Crystal; Space group; Functional; Result
NiGaCr4O8; F-43m; ML-r2SCAN and PBEsol+U; largest longitudinal piezoelectric charge coefficient 0.3 pC/N
orthorhombic Mn5Ni6Si; Immm; ML-r²SCAN; elastic tensor component C12 131 GPa
trigonal Tm4Cr7TeSe12; P-3m1; ML-r²SCAN; elastic tensor component C11 112 GPa
cubic Ca2SbMoO6; Fm-3m; ML-r2SCAN+U; estimated a_V (lowest direct gap) -3.63 eV
orthorhombic Mg2C3; Pnnm; ML-r2SCAN shifted to the HSE06 gap; RI at 589 nm (along c) 2.57
orthorhombic Ag2BeSiSe2S2; Fmm2; ML-r²SCAN; largest longitudinal component of the piezoelectric stress tensor in any direction 0.21 C/m2
rhombohedral Sr2BiB3O8; R3m; ML-r2SCAN shifted to the HSE06 gap; long-wavelength index of refraction 1.81
triclinic Mn3Ga4V6O24; P-1; ML-r2SCAN+U and HSE06; wavenumber of the most intense infrared band 737 cm⁻¹
TlCdAsSe3; Pmn21; ML-r2SCAN+rVV10 shifted to the HSE06 gap; Abbe number 6.22
orthorhombic Re3Al2Si4; Fmmm; ML-r²SCAN; daylight transmittance of a 10 nm film 29.6 %
orthorhombic RuSnSe4; Cmc21; ML-r2SCAN+rVV10; dE_g/dP -62 meV/GPa
rhombohedral SnMnF6; R-3; ML-r2SCAN+U shifted to the HSE06 gap; direct absorption onset at α = 1 μm⁻¹ 4.58 eV